Machine-learning estimates, not calculations

hexagonal MoTe2(0001) on top of tetragonal PbBrF(001) by ML-estimated r2SCAN+rVV10 -> work of separation 0.26 J/m²
Pnma CoB(210) on Fm-3m MgSe(100) by ML-estimated r2SCAN+rVV10 (remark: this method failed a lab check: work of separation) -> work of separation 1.21 J/m²
Fd-3m LaRh2(100) on P4/nmm ZrSiS(001) by ML-estimated r2SCAN+rVV10 -> work of separation 1.88 J/m²
orthorhombic Hf3AlN(001) on top of cubic GaAs(110) by ML-estimated r2SCAN+rVV10 (remark: this method failed a lab check: work of separation) -> work of separation 2.08 J/m²
tetragonal InBi(001) on top of cubic BaZrO3(100) by ML-estimated r2SCAN+rVV10 (remark: this method failed a lab check: work of separation) -> work of separation 0.43 J/m²
monoclinic NbAs2(10-1) on top of hexagonal AuSn(10-10) by ML-estimated r2SCAN+rVV10 -> work of separation 1.3 J/m²
cubic VRh3(111) on top of orthorhombic Sr2Si(100) by ML-estimated r2SCAN+rVV10 (remark: this method failed a lab check: work of separation) -> work of separation 1.46 J/m²
cubic PaN(100) on top of cubic Ir3Ge7(100) by ML-estimated r2SCAN+rVV10 -> work of separation 2.57 J/m²
tetragonal Mo5Ge3(101) on top of orthorhombic Cu2GeTe3(121) by ML-estimated r2SCAN+rVV10 -> work of separation 2.63 J/m²
cubic ThSe(100) on top of tetragonal Pt2Si(112) by ML-estimated r2SCAN+rVV10 -> work of separation 2.52 J/m²
rhombohedral Sb(0001) on top of rhombohedral RbHoSe2(0001) by ML-estimated r2SCAN+rVV10 (remark: this method failed a lab check: work of separation) -> work of separation 0.22 J/m²
cubic Rh(111) on top of orthorhombic RuAl2(001) by ML-estimated r2SCAN+rVV10 (remark: this method failed a lab check: work of separation) -> work of separation 5 J/m²
hexagonal SrAg5(10-10) on top of orthorhombic InVO4(010) by ML-estimated r2SCAN+rVV10 (remark: this method failed a lab check: work of separation) -> work of separation 2.05 J/m²
hexagonal Ta3AlC2(0001) on top of hexagonal Dy(10-10) by ML-estimated r2SCAN+rVV10 -> work of separation 3.27 J/m²
orthorhombic Ni2Si(001) on top of orthorhombic NiB(110) by ML-estimated r2SCAN+rVV10 -> work of separation 3.63 J/m²
tetragonal FePt(001) on top of cubic LiF(100) by ML-estimated r2SCAN+rVV10 (remark: this method failed a lab check: work of separation) -> work of separation 1.03 J/m²
P-43m Cu3VS4(100) on I4/mmm K2HgO2(001) by ML-estimated r2SCAN+rVV10 -> work of separation 0.83 J/m²
hexagonal MoP(10-11) on top of cubic CaSe(100) by ML-estimated r2SCAN+rVV10 (remark: this method failed a lab check: work of separation) -> work of separation 1.54 J/m²
hexagonal YB2(10-10) on top of orthorhombic Ca2Ge(001) by ML-estimated r2SCAN+rVV10 (remark: this method failed a lab check: work of separation) -> work of separation 2.56 J/m²
tetragonal MoO2(101) on top of rhombohedral Bi4Se3(0001) by ML-estimated r2SCAN+rVV10 -> work of separation 0.74 J/m²
tetragonal CoPt(001) on top of orthorhombic K2PtS2(011) by ML-estimated r2SCAN+rVV10 (remark: this method failed a lab check: work of separation) -> work of separation 1.31 J/m²
hexagonal Zr5Al3C(10-10) on top of orthorhombic SrZrO3(001) by ML-estimated r2SCAN+rVV10 (remark: this method failed a lab check: work of separation) -> work of separation 2.05 J/m²
orthorhombic Pd2B(010) on top of cubic SiC2N4(100) by ML-estimated r2SCAN+rVV10 (remark: this method failed a lab check: work of separation) -> work of separation 1.04 J/m²
cubic ScB12(111) on top of hexagonal LiNbO2(0001) by ML-estimated r2SCAN+rVV10 (remark: this method failed a lab check: work of separation) -> work of separation 1.54 J/m²